Estimated by a model fitted to DFT

{"formula": "wurtzite GaN", "sg": "P63mc", "case": "nearest-neighbour configuration of Y on the Ga sublattice and substitutional Ca on the Ga site", "xc": "estimated HSE06", "fixed-charge binding energy for Ca_Ga(0) + Y_Ga(0) → Ca_Ga–Y_Ga(0) [eV]": -0.01}
{"formula": "α-quartz GeO2", "sg": "P3121", "case": "Ca_Ge-N_i pair", "xc": "ML-predicted HSE06", "remark": "shallow levels aren't counted", "0/-1 level, VBM-referenced [eV]": 2.72}